Neural-network predictions for materials that may not exist

At the ML-r²SCAN with HSE06 band edges level, Ta on Ti's site in Ti(SeO3)2 in P21/c (remark: further charges may be stable) shows a transition level above valence band (+1/0) of 3.44 eV.
At the ML-r²SCAN with HSE06 band edges level, interstitial oxygen in lead tetraborate in Pmn2_1, #31 (remark: further charges may be stable) shows a transition level above valence band (+1/0) of 0.63 eV.
At the ML-HSE06 level, a gadolinium-site vacancy in gadolinium titanate in C2/m, #12 (remark: further charges may be stable) shows a transition level above valence band (+1/0) of 1.41 eV.
At the ML-HSE06 level, zinc-site yttrium in GeP4SiZn2 in I-4, #82 (remark: further charges may be stable) shows a transition level above valence band (+1/0) of 1.75 eV.
At the ML-DD-RSH-CAM level, interstitial Cd in CdTe in P63mc (remark: further charges may be stable) shows a transition level above valence band (+1/0) of 1.58 eV.
According to ML-HSE06, Sn on Sb's site in LiSbF6 in R-3 (remark: further charges may be stable) has a transition level above valence band (+1/0) of 1.20 eV.
At the ML-HSE06 level, oxygen-site fluorine in As2MgO4 in P2_1/c, #14 (remark: further charges may be stable) shows a transition level above valence band (+1/0) of 3.06 eV.
According to ML-HSE06, boron-site scandium in potassium yttrium borohydride in Cmcm, #63 (remark: further charges may be stable) has a transition level above valence band (+1/0) of 2.81 eV.
According to ML-r²SCAN with HSE06 band edges, oxygen-site bromine in O3Sr2Zn in Pnma, #62 (remark: further charges may be stable) has a transition level above valence band (+1/0) of 4.28 eV.
According to ML-HSE06, V on As's site in As2Se3 in P21/c (remark: further charges may be stable) has a transition level above valence band (+1/0) of 0.25 eV.
According to ML-DD-RSH-CAM, copper-site magnesium in CuN2P in I-42d, #122 (remark: further charges may be stable) has a transition level above valence band (+1/0) of 4.05 eV.
According to ML-DD-RSH-CAM, selenium-site fluorine in Se2SrZn in Pnma, #62 (remark: further charges may be stable) has a transition level above valence band (+1/0) of 2.72 eV.
According to ML-HSE06, oxygen-site gold in gallium monoxide in P-6m2, #187 (remark: further charges may be stable) has a transition level above valence band (+1/0) of 0.96 eV.
At the ML-r²SCAN+rVV10 with HSE06 band edges level, O on As's site in Ca3As4 in Fdd2 (remark: further charges may be stable) shows a transition level above valence band (+1/0) of 0.33 eV.
According to ML-HSE06, bismuth-site vanadium in Bi6O20P4Sr in P-1, #2 (remark: further charges may be stable) has a transition level above valence band (+1/0) of 2.17 eV.
At the ML-HSE06 level, mercury-site yttrium in stannite Cu2HgS4Sn (remark: further charges may be stable) shows a transition level above valence band (+1/0) of 0.67 eV.
According to ML-r2SCAN, Ca on Sn's site in SnO2 in P42/mnm (remark: further charges may be stable) has a transition level above valence band (+1/0) of 0.33 eV.
According to ML-r²SCAN with HSE06 band edges, phosphorus-site oxygen in CuMgP in Pnma, #62 (remark: further charges may be stable) has a transition level above valence band (+1/0) of 0.37 eV.
According to ML-DD-RSH-CAM, antisite tellurium on the nitrogen sublattice in Li8N2Te in I4_1md, #109 (remark: further charges may be stable) has a transition level above valence band (+1/0) of 3.92 eV.
At the ML-r²SCAN with HSE06 band edges level, tantalum-site tungsten in tantalum pentoxide in Cm, #8 (remark: further charges may be stable) shows a transition level above valence band (+1/0) of 3.57 eV.
At the ML-HSE06 level, Al on Zn's site in Cu2ZnSiTe3S in Cm (remark: further charges may be stable) shows a transition level above valence band (+1/0) of 1.07 eV.
According to ML-r²SCAN+rVV10 with HSE06 band edges, magnesium-site cerium in BiMgSbSr2 in Cmc2_1, #36 (remark: further charges may be stable) has a transition level above valence band (+1/0) of 0.99 eV.
At the ML-HSE06 level, oxygen-site ruthenium in CaO2Zn in R-3m, #166 (remark: further charges may be stable) shows a transition level above valence band (+1/0) of 2.25 eV.
According to ML-HSE06, In on Cd's site in Mg2ZnCdS4 in I-42m (remark: further charges may be stable) has a transition level above valence band (+1/0) of 3.21 eV.
According to ML-r²SCAN with HSE06 band edges, an oxygen-site vacancy in CaNiO2 in Cmcm, #63 (remark: further charges may be stable) has a transition level above valence band (+1/0) of 1.32 eV.
At the ML-HSE06 level, antisite sulfur on the bismuth sublattice in B2BiS4 in P4/nnc, #126 (remark: further charges may be stable) shows a transition level above valence band (+1/0) of 0.72 eV.
At the ML-r²SCAN with HSE06 band edges level, interstitial O in Tl6NiO7(VO4)2 in C2 (remark: further charges may be stable) shows a transition level above valence band (+1/0) of 1.00 eV.
According to ML-HSE06, barium-site potassium in barium magnesium tungstate in Fm-3m, #225 (remark: further charges may be stable) has a transition level above valence band (+1/0) of 0.35 eV.
According to ML-DD-RSH-CAM, copper-site magnesium in Al2Cu2Se3Te in C2, #5 (remark: further charges may be stable) has a transition level above valence band (+1/0) of 2.46 eV.
According to ML-r²SCAN with HSE06 band edges, germanium-site antimony in BaCu6Ge2S8 in Pbcm, #57 (remark: further charges may be stable) has a transition level above valence band (+1/0) of 0.92 eV.
According to ML-r²SCAN with HSE06 band edges, Yb on K's site in KHF2 in I4/mcm (remark: further charges may be stable) has a transition level above valence band (+1/0) of 7.57 eV.
At the ML-r²SCAN with HSE06 band edges level, phosphorus-site silicon in MgP2 in P4_32_12, #96 (remark: further charges may be stable) shows a transition level above valence band (+1/0) of 0.42 eV.